Q: What does ML-DFT (r2SCAN) give for Sc9Mn6AlIr12Pd12 in I-4m2?
A: The bulk modulus B_0 is 180 GPa.

Q: What does ML-hybrid DFT (HSE06) give for CuAg4I5 in P4/n, #85?
A: The estimated band-gap energy is 2.48 eV.

Task: estimate the ML-r2SCAN+rVV10 with HSE06 band edges result for a film of ZrSe3 (001) on Gd2Ti2O7 (100) (remark: 4f levels left out).
Answer: valence-band offset (ZrSe3 minus Gd2Ti2O7) 1.12 eV

Q: What does ML-DFT (r2SCAN) give for Ga5Zn2Be3Si5P15 in P6_3mc, #186?
A: The electronic contribution to the dielectric constant from r2SCAN is 9.6.